Estimates for ideal, clean interfaces

1. ScB2(0001) [P6/mmm] deposited on InSe(0001) [R3m]: ML-predicted r2SCAN+rVV10 (remark: this method failed a lab check: work of separation) work of separation 1.94 J/m²
2. CoCr2O4(110) [Fd-3m] deposited on NaBr(110) [Fm-3m]: ML-predicted r2SCAN+rVV10 work of separation 0.73 J/m²
3. Ag3PS4(010) [Pmn21] deposited on Cs2SnCl6(111) [Fm-3m]: ML-predicted r2SCAN+rVV10 work of separation 0.27 J/m²
4. Cmcm Zr3AlN(001) on Pna21 BiInO3(010): ML-predicted r2SCAN+rVV10 (remark: this method failed a lab check: work of separation) work of separation 3.99 J/m²
5. Co2MnAl(100) [Fm-3m] deposited on Cu2CdSnS4(001) [I-42m]: ML-predicted r2SCAN+rVV10 (remark: this method failed a lab check: work of separation) work of separation 2.16 J/m²
6. LaCu2(10-11) [P6/mmm] deposited on Bi2Se3(0001) [R-3m]: ML-predicted r2SCAN+rVV10 (remark: this method failed a lab check: work of separation) work of separation 1.39 J/m²
7. NbRuSb(110) [F-43m] deposited on LiI(100) [Fm-3m]: ML-predicted r2SCAN+rVV10 work of separation 0.77 J/m²
8. Cmcm Hf3AlN(021) on Pm-3m ThRh3(100): ML-predicted r2SCAN+rVV10 work of separation 5.92 J/m²
9. YSi2(10-11) [P6/mmm] deposited on Cu(111) [Fm-3m]: ML-predicted r2SCAN+rVV10 work of separation 2.37 J/m²
10. Fm-3m TiN(100) on Im-3m Ir3Ge7(110): ML-predicted r2SCAN+rVV10 work of separation 1.44 J/m²
11. Pm-3m FeNi3(100) on P63/mcm Ti5Si3(10-10): ML-predicted r2SCAN+rVV10 work of separation 5.35 J/m²
12. R-3m TlBiTe2(0001) on Fm-3m CdO(100): ML-predicted r2SCAN+rVV10 work of separation 0.38 J/m²
13. Sr3Ti2O7(001) [I4/mmm] deposited on ScF3(110) [Pm-3m]: ML-predicted r2SCAN+rVV10 work of separation 0.96 J/m²
14. BiVO4(010) [Pbcn] deposited on AlGa3N4(010) [Cm] [wurtzite (11-20)]: ML-predicted r2SCAN+rVV10 work of separation 1.72 J/m²
15. Sc5Ge3(10-10) [P63/mcm] deposited on TiAl3(101) [I4/mmm]: ML-predicted r2SCAN+rVV10 work of separation 2.66 J/m²
16. P63/mmc Ti(10-10) on Pmc21 InGaN2(100) [wurtzite (11-20)]: ML-predicted r2SCAN+rVV10 (remark: this method failed a lab check: work of separation) work of separation 4.16 J/m²
17. ZrTe5(010) [Cmcm] deposited on V(110) [Im-3m]: ML-predicted r2SCAN+rVV10 work of separation 1.86 J/m²
18. film of Pt(111) on YAlO3(001) (orthorhombic perovskite type): ML-predicted r2SCAN+rVV10 (remark: this method failed a lab check: a work of adhesion's change between two substrates) work of separation 1.47 J/m²
19. RbTmO2(0001) [R-3m] deposited on Al4C3(0001) [R-3m]: ML-predicted r2SCAN+rVV10 work of separation 0.35 J/m²
20. TiSi2(010) [Fddd] deposited on NaH(100) [Fm-3m]: ML-predicted r2SCAN+rVV10 (remark: this method failed a lab check: work of separation) work of separation 0.7 J/m²
21. MgPd(110) [Pm-3m] deposited on ZrS2(0001) [P-3m1]: ML-predicted r2SCAN+rVV10 (remark: this method failed a lab check: work of separation) work of separation 1.19 J/m²
22. R-3m SrSn2As2(0001) on P4/nmm AcOCl(001): ML-predicted r2SCAN+rVV10 (remark: this method failed a lab check: work of separation) work of separation 0.25 J/m²
23. Ti3AlC(100) [Pm-3m] deposited on Yb(100) [Fm-3m]: ML-predicted r2SCAN+rVV10 work of separation 1.92 J/m²
24. SrTiN2(001) [P4/nmm] deposited on InSbS3(001) [Pnma]: ML-predicted r2SCAN+rVV10 work of separation 0.71 J/m²